Machine-learning estimates, not calculations

surrogate HSE06 gives F on C's site next to O on C's site in 4H-SiC in P63mc (remark: shallow levels aren't counted) an E_CBM - E(3+/2+) of 1.7 eV.

estimated HSE06 gives O_N-Sn_Al in wurtzite AlN in #186 a binding energy Eb for (O_N-Sn_Al)^{×} formed from O_N^{•} + Sn_Al′ (energy released on pairing) of 2 eV.

ML-predicted HSE06 gives W_Ga-Zn_Ga in wurtzite GaN in #186 (remark: shallow levels aren't counted) an E(2+/1+) - E_VBM of 1.66 eV.

ML-predicted HSE06 gives Ti_Al-F_i in sapphire (Al2O3) (remark: shallow levels aren't counted) an E(1-/2-) - E_VBM of 6.65 eV.

surrogate HSE06 gives C_i-Cl_i in diamond cubic Si a binding energy Eb for neutral defects (energy released on pairing) of 2.21 eV.

estimated HSE06 predicts that Y on Hf's site next to interstitial Na in HfZrO4 in Pc (an ordered alloy) (remark: shallow levels aren't counted) has an E(0/2-) - E_VBM of 5.39 eV.

ML-predicted HSE06 gives Se on O's site next to Ta on Hf's site in monoclinic HfO2 in P21/c a binding energy Eb for (Se_O-Ta_Hf)^{•••} formed from Se_O^{••} + Ta_Hf^{•} (energy released on pairing) of -0.33 eV.

ML-r²SCAN gives Br migration by the vacancy mechanism in GaAs in F-43m (zinc-blende, on As's site, paired with a vacancy of As, charge -2) a migration barrier of 2.91 eV.

ML-estimated HSE06 predicts that Sr_W-Cl_i in 2H-WS2 in #194 has a binding energy Eb for neutral defects (energy released on pairing) of 1.83 eV.

estimated HSE06 gives Sb interstitial migration in bixbyite Sc2O3 (+5 charge state) a migration barrier of 2.42 eV.

estimated HSE06 gives V_O-mediated C_O diffusion in hexagonal La2O3 (+2 charge state) a migration barrier of 1.14 eV.

estimated r²SCAN predicts that Ni interstitial migration in zinc blende ZnSe (+2 charge state) has a migration barrier of 0.53 eV.

surrogate HSE06 predicts that Ga on O's site next to interstitial Co in monoclinic ZrO2 in P21/c (remark: shallow levels aren't counted) has an E(0/1-) - E_VBM of 3.96 eV.

ML-estimated HSE06 gives Fe_Ga-Re_Ga in monoclinic Ga2O3 a binding energy Eb for (Fe_Ga-Re_Ga)^{×} formed from Fe_Ga^{×} + Re_Ga^{×} (energy released on pairing) of 0.37 eV.

estimated HSE06 gives Mg_Sn-Cl_i in romarchite (SnO) a binding energy Eb for Fermi level at the valence band maximum (energy released on pairing) of 0.64 eV.

ML-predicted HSE06 predicts that In_Zn-Si_O in wurtzite ZnO in #186 (remark: shallow levels aren't counted) has an E(5+/3+) - E_VBM of 0.13 eV.